ML estimates for materials that may not exist.

When the KCl(100)/NbFeSb(100) heterointerface is calculated with ML-r2SCAN+rVV10 with HSE06 band edges, the VBO (KCl relative to NbFeSb) is -4.64 eV. When Cd<sub>2</sub>MgBr<sub>6</sub> in Pa-3 is calculated with ML-r2SCAN, quasi-harmonic to first order, the r²SCAN orientation-averaged coefficient of linear thermal expansion at 300 K is 22.4 10⁻⁶/K. We ran ML-DFT (r2SCAN) on amorphous Cu88Zr10P2 (remark: a learned potential made the glass) and found that its formation energy is -0.01 eV/atom. When ZrO<sub>2</sub> with a largely disordered AgOs metal gate is calculated with ML-DFT (r2SCAN) (remark: a learned potential made the glass), the work per unit area to separate the interface without relaxation is 1.09 J m-2. When Sb<sub>3</sub>Bi<sub>2</sub>Se in Fddd is calculated with ML-DFT (r2SCAN), the plasma energy ħω_p is 5.93 eV. When Ta on Er's site in ErMoO4Cl in C2/m is calculated with ML-hybrid DFT (HSE06) (remark: further charges may be stable; 4f levels left out), the (+/0) level relative to the valence band maximum is 2.77 eV. We ran ML-r2SCAN+U on Sb<sub>7</sub>MgMo<sub>4</sub>Se<sub>24</sub> in P31m and found that its estimated energy band gap is 0.00 eV. When amorphous Ge12Sb9Se62S17 is calculated with ML-r2SCAN+rVV10 (remark: a learned potential made the glass), the formation energy is -0.08 eV/atom. We ran ML-DFT (r2SCAN) on HfO<sub>2</sub> with a crystalline HfSc metal gate (remark: a learned potential made the glass; this method failed a lab check) and found that its effective work function is 3.46 eV. We ran ML-r2SCAN+rVV10 on MgY<sub>2</sub>S<sub>4</sub> in Cmmm and found that its average lattice thermal conductivity κ<sub>L</sub> at 300 K without isotope scattering (Boltzmann transport equation, r2SCAN) is 6.2 W m-1 K-1. When RbZnCl3 in Pnma is calculated with ML-r2SCAN+rVV10, the effective mass of holes is 4.1 m₀. When YCeNaCsSe<sub>4</sub> in P-1 is calculated with ML-r2SCAN+rVV10, the average lattice thermal conductivity κ<sub>L</sub> at 300 K without isotope scattering (Boltzmann transport equation, r2SCAN) is 1.94 W m-1 K-1. When ordered AgTe0.5Se0.5S in Cc, No. 9 is calculated with ML-r2SCAN+rVV10, the estimated energy band gap is 1.18 eV. When 2L-AgC<sub>6</sub>Br<sub>6</sub>H<sub>4</sub>O<sub>2</sub> is calculated with ML-r2SCAN+rVV10 (remark: this method failed a lab check), the reversible work of separation per unit interface area is 0.216 J m-2. When a-Ti0.63Zn0.28Hf0.09O1.72 is calculated with ML-r2SCAN+rVV10 (remark: a learned potential made the glass), the elastic modulus (E) is 119 GPa. We ran ML-DFT (r2SCAN) on Zn<sub>7</sub>CoSi<sub>14</sub>Mo<sub>2</sub>Ir<sub>12</sub> in P4/nmm and found that its K<sub>0</sub> is 215 GPa.